Estimated by a model fitted to DFT

SiC, Sn_C with a neighbouring V_C with charge -1, 4H
functional: surrogate HSE06
rate-limiting migration barrier: 5.06 eV